Estimates, from a fitted model

Columns: ML-estimated Debye temperature [K]; ML-estimated Young modulus [GPa]
TmNi2Ge2 = 312, 130
YSi2W3 = 381, 280
C40H41.58Cl0.42 = 270, 9
CaAs2 = 288, 70
YZrGe = 316, 130
TiRu2As2 (I4/mmm) = 349, 200
FeSbOs = 303, 190
SrNiB3 = 553, 210
AlInPt = 245, 100
TaRhP = 322, 230
La2Pd7 = 275, 140
LaPt2Sn2 = 191, 80
SrSn3Rh = 204, 67
Sr2CuTe0.85S0.15O6 = 386, 130
Ag2SnPt = 185, 80
HfOsPb = 221, 160